About these data: all values are estimated by a machine-learned model of the named method and are neither calculated nor measured. Some random noise has been added.

Our ML-predicted HSE06 estimate of the binding energy for a substitutional Be atom and a substitutional Bi atom on neighbouring sites in Ge (Fd-3m) (remark: all defects neutral) is about 1.4 eV.
The ML-predicted r2SCAN interfacial segregation energy (energy at the preferred interface site, taking the semiconductor interior as zero) for amorphous Al0.8Y0.2O1.5 on Ge(001) with a substitutional Sb atom at the interface (remark: an idealized interface; a learned potential made the glass) is -0.5 eV.
What does ML-predicted r2SCAN+rVV10 give for the work of separation after relaxation of an interface holding O at 2/3 monolayer coverage between W(110) and molybdenum disilicide-type WSi2(101) (remark: this method has passed no lab check, and failed one on pairs that react)? 1.69 J/m².
Checked the ML-predicted r2SCAN interfacial segregation energy (energy at the preferred interface site, taking the semiconductor interior as zero) for vanadium at an interstitial site sitting between the W film and the Si(001) surface (remark: an idealized interface) and got -2.5 eV.
Evaluating the work of adhesion (energy per area to part the interface into relaxed surfaces, leaving the impurity where the energy is lower) for the K(110)/TiSi(001) (FeB structure) stack with F at 0.71 monolayer coverage between the layers (remark: this method has passed no lab check, and failed one on pairs that react) with ML-predicted r2SCAN+rVV10 gives 1.2 J/m2.
For the interfacial dopant segregation energy for Al at a site normally held by Si placed at the Ir (fcc)-on-Si(111) interface (remark: an idealized interface), the ML-predicted r2SCAN value is -1.6 eV.
Modelling the GdSi2/Ge(111) heterointerface hosting Zn occupying one Ge site (remark: an idealized interface) with ML-predicted r2SCAN, one finds that the interfacial segregation energy (energy at the preferred interface site, taking the semiconductor interior as zero) is -0.99 eV.
The ML-predicted r2SCAN result for the segregation energy (dopant energy at the best interface site minus that inside the semiconductor) of an interstitial N atom at the plane of contact between CaSi (CrB type) and Si(110) (remark: an idealized interface) is about -1.7 eV.
In the ML-predicted HSE06 description of an extra Ag atom between lattice sites and substitutional Cl on the P site on neighbouring sites in zinc-blende GaP, the pairing energy (isolated neutral defects minus neutral pair, positive if bound) is 0.6 eV.
[ML-predicted HSE06] The defect-defect binding energy for Zn occupying one Si site as a nearest neighbour of the Pd interstitial in silicon (remark: all defects neutral) is 1.9 eV.
Checked the ML-predicted r2SCAN dopant segregation energy for an interface between Hf2Si (CuAl2 type) and Ge(001) containing a single O interstitial (remark: an idealized interface) and got -2.02 eV.
Property: binding energy; system: germanium containing one Au atom in an interstitial position and Mg occupying one Ge site as nearest neighbours (remark: all defects neutral); ML-predicted HSE06 value: 2.4 eV.
